Neural-network predictions for possibly hypothetical materials

ML-DFT-r2SCAN run on Ag2CdSiSe4 (P21/m), for T = 300 K finished: median free path of the heat carriers = 7.0 nm
ML-DFT-r2SCAN run on SrHfSnS5 (Pbam), for T = 300 K finished: median free path of the heat carriers = 16.2 nm
ML-DFT-r2SCAN run on SrCa2MgF8 (Pnnm), for T = 300 K finished: median free path of the heat carriers = 8.8 nm
ML-DFT-r2SCAN run on Ag2MgThS4 (P-42m), for T = 300 K finished: median free path of the heat carriers = 11.5 nm
ML-r²SCAN+rVV10 run on BaCaMgBi2 (Cmc21), at 300 K finished: median free path of the heat carriers = 28.9 nm
ML-DFT-r2SCAN run on RbNi2Rh2F11 (C222), for T = 300 K finished: median free path of the heat carriers = 9.7 nm
ML-r²SCAN+U run on K2Ba2Tl2FeMo6O20 (P3m1), for T = 300 K finished: median free path of the heat carriers = 6.2 nm
ML-r²SCAN+rVV10 run on SrCaThGe2 (Cmc21), at 300 K finished: median free path of the heat carriers = 28.1 nm